Estimates for ideal, clean interfaces

| Crystal | Method | Remark | Result |
|---|---|---|---|
| Pm-3m TmIn3(100) on Cmcm LaRh(010) | ML-r²SCAN+rVV10 | - | work per unit area to separate the interface into two free surfaces 1.89 J/m² |
| Pm-3m TlCl(110) on P63mc AlN(11-20) | ML-r²SCAN+rVV10 | - | work per unit area to separate the interface into two free surfaces 0.66 J/m² |
| hexagonal BN(0001)/β-K<sub>2</sub>SO<sub>4</sub>(100) interface | ML-r²SCAN+rVV10 | - | work per unit area to separate the interface into two free surfaces 0.23 J/m² |
| MoN(10−11)–Tl(0001) interface | ML-r²SCAN+rVV10 | this method has passed no lab check, and failed one on pairs that react | reversible work per unit area to separate the interface into two free surfaces 1.58 J/m² |
| I4/mmm WSi2(001) on P-62m Yb3Si5(10-11) | ML-r²SCAN+rVV10 | - | work per unit area to separate the interface into two free surfaces 2.13 J/m² |
| I4/mmm K2MgH4(001) on Pa-3 PtP2(100) | ML-r²SCAN+rVV10 | - | work per unit area to separate the interface into two free surfaces 0.57 J/m² |
| P42/mnm RuIn3(001) on Fm-3m YN(100) | ML-r²SCAN+rVV10 | - | work per unit area to separate the interface into two free surfaces 1.1 J/m² |
| LiTaO<sub>3</sub>(10−10)–Zn(0001) interface | ML-r²SCAN+rVV10 | this method failed a lab check: a work of adhesion's change between two substrates | reversible work per unit area to separate the interface into two free surfaces 0.55 J/m² |
| α-CdP<sub>2</sub>(100)/orthorhombic InPO<sub>4</sub>(011) interface | ML-r²SCAN+rVV10 | - | work per unit area to separate the interface into two free surfaces 0.82 J/m² |
| Pnma GeSe(100) on P42/mnm MgSb2O6(100) | ML-r²SCAN+rVV10 | - | work per unit area to separate the interface into two free surfaces 0.41 J/m² |
| Fm-3m ThSe(100) on P63/mmc CrSb(10-10) | ML-r²SCAN+rVV10 | - | work per unit area to separate the interface into two free surfaces 1.43 J/m² |
| cubic SrTiO<sub>3</sub>(100)/tetragonal AlGaAs<sub>2</sub>(100) [zincblende (110)] interface | ML-r²SCAN+rVV10 | - | work per unit area to separate the interface into two free surfaces 1 J/m² |